README: all listed values are machine-learned estimates of what the stated method would give and should not be cited as calculations or measurements. Some random noise has been added.

Within ML-estimated r2SCAN, the film-substrate work of separation (including relaxation, with the impurity remaining on the surface where it is more stable) for the V(110)/YOF(0001) (rhombohedral oxyfluoride structure) interface with a sheet density of 2.0e14 Si atoms per cm² (remark: not checked against measurements) comes to 0.86 J/m².
In the case of the B interstitial placed at the Mn5Ge3-on-SiGe(110) interface (remark: an idealized interface), the segregation energy per atom (most stable interface position minus a position inside the semiconductor) from ML-estimated r2SCAN is -3.8 eV.
We report the ML-estimated HSE06 defect-pair binding energy (all species neutral, positive for attraction) for a pair of adjacent defects in Si (Fd-3m) comprising an interstitial Sc atom and one Sr atom in place of a host Si atom as 2.5 eV.
The ML-estimated r2SCAN+rVV10 result for the relaxed film-substrate work of separation of an overlayer of Be(0001) on B-ended TaB2(0001) (aluminium diboride structure) with B at an areal density of 6.9 nm^-2 at the buried interface (remark: this method has passed no lab check, and failed one on pairs that react) is 2.4 J/m².
For a system consisting of a single Co interstitial and the Y_Ge substitutional defect in adjacent positions in the germanium lattice, the ML-estimated HSE06 neutral-state binding energy is about 1.7 eV.
